compound; symmetry; case; theory; result
ThPt4Zn; F-43m; (111) surface; ML-RPBE; adsorption energy of C by RPBE 2.80 eV
Y2MgPd3; P-3m1, trigonal; (01-12) facet; ML-r2SCAN; adsorption energy of F by r2SCAN -2.77 eV